formula & symmetry & case & theory & remark & result \\
\hline
Mg(NH3)2F2 & C2/m & - & ML-r2SCAN+rVV10 & - & hole effective mass 2.72 m_0 \\
cubic Fe (110)/trigonal SrZn2P2 (0001) & - & - & ML-r2SCAN+rVV10 & this method failed a lab check & work of separation 2.27 J/m^2 \\
magnesium lanthanum oxynitride glass (La/(Mg+La) = 0.44, N/(N+O) = 0.11) & - & - & ML-r2SCAN+rVV10 & a learned potential made the glass & ρ 4.90 g/cm³ \\
TbEr3Br6 & P2/m & - & ML-r2SCAN+rVV10 & - & hole effective mass 2.17 m_0 \\
In0.44P0.29Ga0.27O1.79 glass & - & - & ML-r2SCAN+rVV10 & a learned potential made the glass & formation energy relative to the pure elements -2.12 eV atom⁻¹ \\
As0.28Sb0.03Te0.61Se0.08 glass & - & - & ML-r2SCAN+D3 & a learned potential made the glass & energy of formation (E_form) 0.10 eV atom⁻¹ \\
Rb2Te2O5 & P21/c & - & ML-r2SCAN+rVV10 & - & me* 1.27 m_0 \\
amorphous Zn76Zr13Ge11 oxide & - & - & ML-r2SCAN & a learned potential made the glass & low-frequency dielectric constant 14.0 \\
LaNbO4 & I41/amd & - & ML-r2SCAN & - & enthalpy of formation -3.37 eV atom⁻¹ \\
Nb3Ir in contact with SiGe (110) & - & - & ML-r2SCAN with HSE06 band edges & this method failed a lab check & electron injection barrier 0.60 eV \\
trigonal AlPO4 (10-10)/rhombohedral RbTbSe2 (10-11) & - & - & ML-r2SCAN+rVV10 & this method failed a lab check & work of separation 0.63 J/m^2 \\
Li3MnAl2NbO7 & R3m & (10-11) surface & ML-r2SCAN+U & - & IP 3.12 eV \\
Ba2YPt2In3 & Cm & - & ML-r2SCAN & - & bulk modulus K 48.4 GPa \\
B1 MgO (100)/rhombohedral Ga3PO7 (11-20) junction & - & - & ML-r2SCAN+rVV10 with HSE06 band edges & - & valence band offset Ev(MgO) − Ev(Ga3PO7) 0.74 eV \\
Bi2ZnO4 & Ccce & - & ML-DD-r2SCANH & - & estimated band gap 2.93 eV \\
(100)-oriented Ac2Sn2O7 surface & Fd-3m & - & ML-r2SCAN & - & surface energy γ 1.55 J/m^2 \\
MgHfPd2Ga2 & P-3m1 & - & ML-r2SCAN & - & plasma energy ħω_p 5.67 eV \\
R-3m TlErS2(0001) on I4/mmm Ba3In2O6(001) & - & - & ML-r2SCAN+rVV10 & this method failed a lab check & work of separation 0.30 J/m^2 \\
Ge0.23As0.26Te0.13Se0.38 glass & - & - & ML-r2SCAN+rVV10 & a learned potential made the glass & ρ 4.64 g/cm³ \\
Si0.43B0.32Y0.25O1.71 glass & - & - & ML-r2SCAN & a learned potential made the glass & low-frequency dielectric constant 7.08 \\
Cmcm Gd3NbO7(010) on F-43m AlAs(110) & - & - & ML-r2SCAN+rVV10 & this method failed a lab check & work of separation 1.23 J/m^2 \\
ScAl8Cd8Bi7Te8 & Pmn21 & Cr replacing Bi (Cr_Bi) & ML-r2SCAN with HSE06 band edges & further charges may be stable & (0/-) thermodynamic transition level above the valence band edge 0.47 eV \\
bilayer of TaTe4I & - & - & ML-r2SCAN+rVV10 & this method failed a lab check & work of separation 0.289 J/m^2 \\
TiTe2/1L h-BN contact & - & - & ML-r2SCAN+rVV10 & - & work per unit area to rigidly separate the interface 0.25 J/m^2 \\
B2 ThTe (100)/orthorhombic Bi2GeO5 (100) & - & - & ML-r2SCAN+rVV10 with HSE06 band edges & this method failed a lab check & electron injection barrier 0.93 eV \\
CaMg5Ta2O2N6 & P1 & - & ML-r2SCAN & - & bulk modulus K 169 GPa \\
K9Rb3H4Br8 & P-1 & - & ML-r2SCAN+rVV10 & - & estimated band gap 4.05 eV \\
C & P63/mmc & dilute Cu solute & ML-r2SCAN+rVV10 & - & ΔH_sol (elemental solute reference) 6.87 eV \\
Sc4Mo2Zn3N3 & C2/c & - & ML-r2SCAN & - & plasma energy ħω_p 2.24 eV \\
cubic ZnSe (110)/orthorhombic LaGaO3 (001) junction & - & - & ML-r2SCAN+rVV10 with HSE06 band edges & - & valence band offset Ev(ZnSe) − Ev(LaGaO3) 2.51 eV \\
LiPbGaS4 & P4322 & - & ML-r2SCAN+rVV10 & - & enthalpy of formation -0.73 eV atom⁻¹ \\
orthorhombic PdP2O6 (210)/orthorhombic MgTi2O5 (110) & - & - & ML-r2SCAN+rVV10 & this method failed a lab check & work of separation 1.09 J/m^2 \\